{"compound": "LaSe (100)/SrO (100) Schottky contact", "method": "ML-r2SCAN+rVV10 with HSE06 band edges", "remark": "this method failed a lab check", "n-type barrier height [eV]": 0.6}
{"compound": "As1 S2 Tl1", "space_group": "No. 2", "method": "ML-r2SCAN", "electron effective mass m* [m_e]": 0.5}
{"compound": "amorphous P95Pt5 oxynitride with 38% N", "method": "ML-r2SCAN", "remark": "a learned potential made the glass", "formation energy [eV/atom]": -1.8}
{"compound": "Na (110)/Au (111) stack", "method": "ML-r2SCAN+rVV10", "remark": "this method failed a lab check", "W_sep [J m-2]": 1.6}
{"compound": "CuSnGaSe2S", "space_group": "C222", "system": "(021) surface", "method": "ML-r2SCAN", "γ_surf [J m-2]": 0.3}
{"compound": "AgZn/Ge (111) Schottky junction", "method": "ML-r2SCAN", "interfacial energy σ [J m-2]": 0.6}
{"compound": "Gd4 Mg3 O12 Y2", "space_group": "No. 109", "method": "ML-r2SCAN", "G-modulus [GPa]": 75}
{"compound": "Ca1 O4 Ta2", "space_group": "No. 57", "method": "ML-r2SCANh", "remark": "without LO-TO splitting", "ω_max(Γ) [cm^-1]": 727}
{"compound": "SiTaN3", "space_group": "P21/m", "method": "ML-r2SCAN", "ΔHf [eV/atom]": -1.1}
{"compound": "Ca1 Rh2 Si2", "space_group": "No. 139", "system": "Si–Rh antisite pair, charge: 0", "method": "ML-r2SCAN", "E_f (close antisite pair) [eV]": 3.6}
{"compound": "Co2 Ga1 Sc3", "space_group": "No. 123", "method": "ML-r2SCAN", "predicted band-gap energy [eV]": 0.0}
{"compound": "Zr2N2Zn", "space_group": "P4/mbm", "method": "ML-r2SCAN", "ωp [eV]": 3.9}
{"compound": "Ag2 In4 Mg8 Sc9", "space_group": "No. 123", "method": "ML-r2SCAN", "electron-phonon resistivity at 300 K [micro-ohm cm]": 42}
{"compound": "a-Zr20.3Ge13O66.7", "method": "ML-r2SCAN+rVV10", "remark": "a learned potential made the glass", "formation energy [eV/atom]": -2.9}
{"compound": "Ag13 Mg6 Sc2 Zn22", "space_group": "No. 225", "method": "ML-r2SCAN", "ωp [eV]": 3.9}
{"compound": "Y3Al5S12", "space_group": "Ia-3d", "system": "S vacancy", "method": "ML-r2SCAN with HSE06 band edges", "remark": "further charges may be stable", "(0/-1) level relative to the valence band maximum [eV]": 3.2}
{"compound": "Nd14 O20 Se1", "space_group": "No. 147", "system": "at 300 K", "method": "ML-r2SCAN+U", "lattice thermal conductivity κ_pure of isotopically pure material [W/mK]": 3}
{"compound": "Al2 Ga1 O10 Sc3 Zn1(010) surface", "space_group": "No. 15", "method": "ML-r2SCAN", "γ_surf [J m-2]": 1.4}
{"compound": "As17 In8 Rb19 Sn3", "space_group": "No. 62", "method": "ML-r2SCAN+rVV10", "κL (avg., isotopically pure, 300 K, r2SCAN-BTE) [W/mK]": 0.4}
{"compound": "Ac1 Na1 O2", "space_group": "No. 141", "system": "antisite Ac on the Na sublattice (Ac_Na)", "method": "ML-HSE06", "remark": "further charges may be stable", "(0/-1) level relative to the valence band maximum [eV]": 4.2}
{"compound": "Dy1 Ge2 Ni1", "space_group": "No. 63", "method": "ML-r2SCAN", "remark": "4f levels left out", "predicted band-gap energy [eV]": 0.0}
{"compound": "ML PtTe2 in contact with Cd (0001)", "method": "ML-r2SCAN+rVV10", "rigid work of separation [J m-2]": 0.6}
{"compound": "R-3m Sr2NBr(0001) on Fm-3m TiN(100), fit 2", "method": "ML-r2SCAN+rVV10", "remark": "this method failed a lab check", "W_sep [J m-2]": 0.4}
{"compound": "wurtzstannite Cu2ZnSnS4", "system": "F substituting for S (F_S)", "method": "ML-HSE06", "remark": "further charges may be stable", "(0/-1) level relative to the valence band maximum [eV]": 0.9}